formula	space group	case	method	remark	result
monoclinic Ca6Mn4TlCu3O16	C2	-	ML-r²SCAN+U and HSE06	-	static dielectric constant 18.3
Hg0.3125Zn0.6875Se/GaAs0.5625P0.4375 interface on InP(001)	-	-	ML-HSE06 with spin–orbit coupling	this method failed a lab check	hole barrier from the first layer into the second -0.57 eV
Ti2AlN(0001) [P63/mmc]/V2O5(001) [P21/m] Schottky contact	-	-	ML-r²SCAN+rVV10 with HSE06 band edges	this method failed a lab check	electron barrier 0.26 eV
orthorhombic CoMn3N4	Cmmm	(010) face	ML-DFT-r2SCAN	-	surface energy 1.04 J/m²
interface between SnSr and a-HfO2	-	-	ML-DFT-r2SCAN	a learned potential made the glass; this method failed a lab check	effective work function 3.28 eV
Cu(100) [Fm-3m]/BeS(110) [F-43m] Schottky contact	-	-	ML-r²SCAN+rVV10 with HSE06 band edges	this method failed a lab check	electron barrier 1.54 eV
hexagonal TiCr6Si6	P6/mmm	-	ML-DFT-r2SCAN	-	shear modulus 146 GPa
BeZnCo	Cmcm	-	ML-DFT-r2SCAN	-	estimated band gap 0.00 eV
amorphous (Al2O3)0.575(ZrO2)0.183(B2O3)0.092(CaO)0.15	-	-	ML-r²SCAN+rVV10	a learned potential made the glass	formation energy -3.21 eV/atom
LaHfMg2Ru4	Fm-3m	-	ML-DFT-r2SCAN	-	formation energy -0.11 eV per atom
orthorhombic Mg2GeTe4	Pnma	Mg-on-Ge antisite defect	ML-DFT-HSE06	further charges may be stable	transition level above valence band (0/-1) 0.19 eV
rhombohedral Cu2Ni3Te8	R-3m	-	ML-r²SCAN+rVV10	-	shear modulus 24.6 GPa